ML-DFT-r2SCAN gives the (001) surface of Ba6Ag2N in P21/c a work function of 2.4 eV.
ML-r2SCAN with HSE06 band edges gives Hf$_{2}$Si/diamond(111) (remark: this method failed a lab check) an electron barrier of 4.1 eV.
ML-r2SCAN+D3 gives melt-quenched amorphous Te$_{0.43}$Se$_{0.29}$Ge$_{0.2}$Ga$_{0.08}$ (remark: a learned potential made the glass) an estimated gap without tail states of 1.1 eV.
ML-r2SCAN+rVV10 with HSE06 band edges predicts that rhombohedral ZnSnF$_{6}$(01$\bar{1}$2)/rhombohedral Ga$_{2}$O$_{3}$(01$\bar{1}$2) has a valence offset (film less substrate) of -1.1 eV.
ML-r2SCAN with hybrid band edges predicts that the a-TaTbO4–gallium nitride interface (remark: a learned potential made the glass; this method failed a lab check; 4f levels left out) has an electron barrier of 1.6 eV.
ML-RPBE predicts that the In$_{2}$P$_{4}$O$_{13}$ (001) surface in P2$_{1}$/c, monoclinic has an adsorption energy of H by RPBE of 0.2 eV.
ML-r2SCAN+rVV10 predicts that 1L-arsenene supported on PdBi$_{2}$ has a unrelaxed work of separation of 0.3 J/m².
ML-DFT-r2SCAN gives Sc$_{2}$LaNi$_{2}$Al$_{7}$ in R$\bar{3}$m, rhombohedral an energy of formation of -0.6 eV/atom.
ML-DFT-r2SCAN predicts that Nb$_{3}$Sb/β-Ga$_{2}$O$_{3}$(100) has an interface energy of -0.2 J/m².
ML-r2SCAN+rVV10 predicts that InCrSe in P2$_{1}$3, cubic has an estimated band gap of 0.0 eV.
ML-r2SCAN+rVV10 with HSE06 band edges predicts that carbon replacing phosphorus in ordered InAs$_{0.25}$P$_{0.75}$ in P$\bar{4}$3m, cubic (in the growth regime where the defect forms most readily) (remark: further charges may be stable) has a formation energy with Fermi level in mid gap of 2.4 eV.
ML-r2SCAN+rVV10 gives the orthorhombic SrRuO$_{3}$(101)/orthorhombic AuSn$_{4}$(010) interface (remark: this method failed a lab check) a work of separation of 1.6 J/m².
ML-DFT-r2SCAN gives FrTi$_{2}$Ag$_{3}$N$_{8}$O$_{26}$ in P1, triclinic a shear modulus of 8 GPa.
ML-DFT-r2SCAN gives ordered Si$_{0.5}$Ge$_{0.5}$CN$_{2}$ in P$\bar{3}$, trigonal (temperature: 300) a mean lattice thermal conductivity with one isotope of each element at 300 K by the Boltzmann equation in r2SCAN of 15 W/(m K).
ML-r2SCAN with HSE06 band edges gives Ge on Se's site in RuMo2Se4 in P-1 (in the growth that favours it most) (remark: further charges may be stable) a formation energy with Fermi level in mid gap of 1.7 eV.
ML-HSE06 + SOC predicts that In0.4375Ga0.5625As/ZnS0.4375Te0.5625 on InP(001) (remark: this method failed a lab check) has a hole barrier from the first layer into the second of 0.4 eV.
ML-DFT-HSE06 predicts that Zn2WTb2Se8 in Cmc21 (remark: 4f levels left out) has an estimated band gap of 0.9 eV.
ML-DFT-r2SCAN gives Sr$_{5}$(BO$_{3}$)$_{3}$F in Cm, monoclinic a bulk modulus of 79 GPa.
ML-r2SCAN with HSE06's shift gives amorphous Si36Li35P29 oxide (remark: a learned potential made the glass; this method failed a lab check) an estimated Tauc gap of 7.3 eV.
ML-DFT-r2SCAN predicts that Ba6Al2Te3S18 in Immm has a bulk modulus of 34 GPa.
ML-r2SCAN with HSE06 band edges gives La$_{2}$Ni$_{3}$/3C-SiC(001) (remark: this method failed a lab check) an electron barrier of 0.5 eV.
ML-DFT-r2SCAN gives Y$_{3}$Ni$_{3}$Ge$_{5}$Pt$_{3}$ in Pm, monoclinic a shear modulus of 52 GPa.
ML-r2SCAN with HSE06 band edges gives interstitial Mg in MgS in P3m1 (in the growth that favours it most) (remark: further charges may be stable) a formation energy with Fermi level in mid gap of 0.4 eV.
ML-DFT-r2SCAN predicts that melt-quenched amorphous Se$_{0.6}$Ge$_{0.26}$Sb$_{0.14}$ (remark: a learned potential made the glass) has a static dielectric constant of 15.